Machine-learning estimates, not calculations

1. 4H-silicon carbide, V_C-mediated Sn_C diffusion, 1- charge state: ML-estimated r2SCAN meta-GGA migration barrier 5.11 eV
2. bixbyite yttria, interstitial vanadium diffusion, 3+ charge state: ML-HSE06 hybrid DFT migration barrier 1.99 eV
3. rhombohedral LAO, interstitial H diffusion, 1+ charge state: surrogate r2SCAN meta-GGA migration barrier 0.81 eV
4. wurtzite gallium nitride, interstitial Si diffusion, neutral charge state: surrogate r2SCAN meta-GGA migration barrier 1.12 eV